Estimates for ideal, clean interfaces

At the ML-r2SCAN+rVV10 level, Pm-3m YPd3(111) on Cmcm TiSi2(010) shows a work of separation of 3.29 J/m².

At the ML-r2SCAN+rVV10 level, Pm-3n Nb3Sn(110) on P63/mmc BaAgP(10-10) (remark: this method failed a lab check: work of separation) shows a work of separation of 2.22 J/m².

According to ML-r2SCAN+rVV10, Re(0001) on MoO2(100) (tugarinovite structure) (remark: this method has passed no lab check, and failed one on pairs that react) has a work of separation of 2.13 J/m².

According to ML-r2SCAN+rVV10, Al(001) on CaMoO4(112) (scheelite structure) (remark: this method failed a lab check: a work of adhesion's change between two substrates) has a work of separation of 0.67 J/m².

At the ML-r2SCAN+rVV10 level, Sc(0001) on top of ZnF2(100) (remark: this method has passed no lab check, and failed one on pairs that react) shows a work of separation of 3.34 J/m².

At the ML-r2SCAN+rVV10 level, P-3m1 SiTe2(0001) on Pm-3m NbIr3(100) shows a work of separation of 2.9 J/m².

According to ML-r2SCAN+rVV10, Fm-3m ZrB12(110) on P42/mnm V8N(100) has a work of separation of 6.09 J/m².

At the ML-r2SCAN+rVV10 level, Pm-3m YPd3(110) on Pa-3 PtAs2(110) (remark: this method failed a lab check: work of separation) shows a work of separation of 3.02 J/m².

At the ML-r2SCAN+rVV10 level, F-43m NiMnSb(111) on R-3m KYS2(0001) (remark: this method failed a lab check: work of separation) shows a work of separation of 0.5 J/m².

According to ML-r2SCAN+rVV10, Tl(0001) on top of Pt-terminated PtCoO2(0001) (remark: this method has passed no lab check, and failed one on pairs that react) has a work of separation of 3.24 J/m².

According to ML-r2SCAN+rVV10, Fm-3m TbN(100) on P-4m2 AlGaAs2(001) [zincblende (100)] has a work of separation of 1.17 J/m².

According to ML-r2SCAN+rVV10, Pnma Ni2Si(100) on I4/mmm OsAl2(001) (remark: this method failed a lab check: work of separation) has a work of separation of 4.17 J/m².

At the ML-r2SCAN+rVV10 level, P-3m1 TiTe2(0001) on P42/mnm TiO2(100) (remark: this method failed a lab check: work of separation) shows a work of separation of 0.22 J/m².

According to ML-r2SCAN+rVV10, Os(0001) on top of B-terminated ZrB2(0001) (remark: this method has passed no lab check, and failed one on pairs that react) has a work of separation of 5.43 J/m².

According to ML-r2SCAN+rVV10, P63/mmc Sr(0001) on F-43m AlP(100) (remark: this method failed a lab check: work of separation) has a work of separation of 2.13 J/m².

According to ML-r2SCAN+rVV10, I-42d AgAlTe2(101) on Fm-3m GeTe(111) has a work of separation of 0.46 J/m².

At the ML-r2SCAN+rVV10 level, P-4m2 HgCdTe2(001) [zincblende (100)] on P63/mmc LiO(10-12) shows a work of separation of 0.52 J/m².

At the ML-r2SCAN+rVV10 level, P63/mmc SrIn2P2(10-10) on I-42d CuInSe2(110) shows a work of separation of 0.53 J/m².

According to ML-r2SCAN+rVV10, Pnma Pt2Ge3(201) on Pnma NiGe(011) has a work of separation of 2.05 J/m².

At the ML-r2SCAN+rVV10 level, Fm-3m Al(111) on Pca21 ZrO2(210) (remark: this method failed a lab check: work of separation) shows a work of separation of 1.29 J/m².

According to ML-r2SCAN+rVV10, R-3m NaLuS2(0001) on Pnma SrZnO2(001) has a work of separation of 0.62 J/m².

According to ML-r2SCAN+rVV10, Pm-3m Sc3InN(100) on P42/nmc ZrO2(001) (remark: this method failed a lab check: work of separation) has a work of separation of 2.04 J/m².

According to ML-r2SCAN+rVV10, P6/mmm ThNi2(10-10) on P63/mcm Zr5Si3(10-10) has a work of separation of 4.37 J/m².

According to ML-r2SCAN+rVV10, P63/mmc CuAlO2(10-10) on P4/nmm Bi2OS2(001) has a work of separation of 0.39 J/m².

According to ML-r2SCAN+rVV10, Fm-3m LuS(100) on P63/mmc NiSb(10-11) has a work of separation of 2.15 J/m².

According to ML-r2SCAN+rVV10, RuAl(110) on top of YVO4(100) (remark: this method failed a lab check: a work of adhesion's change between two substrates) has a work of separation of 0.95 J/m².

According to ML-r2SCAN+rVV10, P6/mmm VB2(10-11) on Pm-3m Ti3AlN(110) has a work of separation of 4.52 J/m².

At the ML-r2SCAN+rVV10 level, Fm-3m Co2MnSi(111) on Pm-3n V3Ge(111) shows a work of separation of 5.39 J/m².

According to ML-r2SCAN+rVV10, Pnma Ru2Si(100) on Fm-3m Co2FeAl(110) has a work of separation of 3.96 J/m².

According to ML-r2SCAN+rVV10, Fm-3m NbN(100) on F-43m YNiBi(110) (remark: this method failed a lab check: work of separation) has a work of separation of 1.61 J/m².

At the ML-r2SCAN+rVV10 level, I4/mmm Mn2Au(001) on Fm-3m PbTe(100) (remark: this method failed a lab check: work of separation) shows a work of separation of 1.74 J/m².

At the ML-r2SCAN+rVV10 level, Pm-3m TbZn(110) on P63mc CdSe(11-20) (remark: this method failed a lab check: work of separation) shows a work of separation of 1.47 J/m².